{"compound": "Sn", "space_group": "R-3m, rhombohedral", "system": "single platinum impurity atom", "method": "ML-r2SCAN+rVV10", "E_sol relative to the pure solute element [eV]": -0.07}
{"compound": "Sb", "space_group": "R-3m, rhombohedral", "system": "single gallium impurity atom", "method": "ML-r2SCAN+rVV10", "E_sol relative to the pure solute element [eV]": 0.24}